Estimated by a model fitted to DFT

| Compound | Method | Remark | W_sep [J/m^2] |
|---|---|---|---|
| film of Ta (110) [Im-3m] on BaNb4O6 (100) [P4/mmm] | ML-predicted r²SCAN+rVV10 | - | 3.6 |
| film of Tl (10-11) [P6_3/mmc] on K3Bi (0001) [P6_3/mmc] | ML-predicted r²SCAN+rVV10 | this method failed a lab check: work of separation | 0.6 |
| film of Bi2Ir2O7 (111) [Fd-3m] on Ir4Si5 (10-1) [P2_1/m] | ML-predicted r²SCAN+rVV10 | - | 2.4 |
| P63/mmc Ti3Al(0001) on P4/mmm TaRu(101) | ML-predicted r²SCAN+rVV10 | - | 4.4 |
| film of Rb2O (111) [Fm-3m] on SrMg2Sb2 (0001) [P-3m1] | ML-predicted r²SCAN+rVV10 | - | 1.3 |
| film of MoP (10-11) [P-6m2] on CaCN2 (01-12) [R-3m] | ML-predicted r²SCAN+rVV10 | this method failed a lab check: work of separation | 0.9 |
| Ir (001)–spinel-structured ZnGa2O4 (001) interface | ML-predicted r²SCAN+rVV10 | this method failed a lab check: a work of adhesion's change between two substrates | 1.6 |
| P63/mmc Mo2GaC(10-10) on F-43m GaSb(110) | ML-predicted r²SCAN+rVV10 | this method failed a lab check: work of separation | 1 |
| Pm-3m PrMg(110) on P21/c Pb2O3(100) | ML-predicted r²SCAN+rVV10 | this method failed a lab check: work of separation | 3.4 |
| film of NdZn (111) [Pm-3m] on BaAu2P4 (001) [Fddd] | ML-predicted r²SCAN+rVV10 | this method failed a lab check: work of separation | 2.2 |
| Cmcm Pd3Te2(110) on Pmn21 Cu2MgSiSe4(010) | ML-predicted r²SCAN+rVV10 | this method failed a lab check: work of separation | 0.7 |
| film of LiGa (110) [Fd-3m] on CdSe (11-20) [P6_3mc] | ML-predicted r²SCAN+rVV10 | this method failed a lab check: work of separation | 1 |
| film of Ni3C (10-14) [R-3c] on ScTaO4 (11-1) [P2/c] | ML-predicted r²SCAN+rVV10 | this method failed a lab check: work of separation | 1.3 |
| film of Nb5Ge3 (110) [I4/mcm] on YAg (110) [Pm-3m] | ML-predicted r²SCAN+rVV10 | - | 2.8 |
| film of Rh2P (100) [Fm-3m] on Cu2WS4 (001) [I-42m] | ML-predicted r²SCAN+rVV10 | this method failed a lab check: work of separation | 2 |
| film of Tc (0001) [P6_3/mmc] on Sr2NI (10-14) [R-3m] | ML-predicted r²SCAN+rVV10 | this method failed a lab check: work of separation | 1.3 |
| film of MgI2 (0001) [P-3m1] on CaIn2P2 (0001) [P6_3/mmc] | ML-predicted r²SCAN+rVV10 | - | 0.4 |
| Pm-3m Na3OCl(100) on Fd-3m Ge(100) | ML-predicted r²SCAN+rVV10 | - | 1.4 |
| film of GaSb (100) [F-43m] on ZrO2 (111) [Fm-3m] | ML-predicted r²SCAN+rVV10 | - | 0.7 |
| film of SmRh (110) [Pm-3m] on TaP (103) [I4_1md] | ML-predicted r²SCAN+rVV10 | - | 2.9 |
| film of ZnTe (110) [F-43m] on SrCuAs (10-10) [P6_3/mmc] | ML-predicted r²SCAN+rVV10 | - | 0.5 |
| film of ZrRh3 (111) [Pm-3m] on YSi2 (10-10) [P6/mmm] | ML-predicted r²SCAN+rVV10 | - | 3.9 |
| film of NbB2 (11-20) [P6/mmm] on NaCl (100) [Fm-3m] | ML-predicted r²SCAN+rVV10 | this method failed a lab check: work of separation | 0.4 |
| Pnnm Pd2B(010) on Pm-3m TbZn(100) | ML-predicted r²SCAN+rVV10 | - | 3.4 |